Within ML-HSE06 + SOC, the interface of In0.5625Ga0.4375As with In0.125Al0.75Ga0.125As0.5Sb0.5 grown on InP(001) (remark: this method failed a lab check) is found to have a hole barrier from the first layer into the second of -0.10 eV.
Within ML-HSE06 + SOC, ZnO/In0.1875Ga0.8125N on AlN(0001) (remark: this method failed a lab check) is found to have a hole barrier from the first layer into the second of -0.16 eV.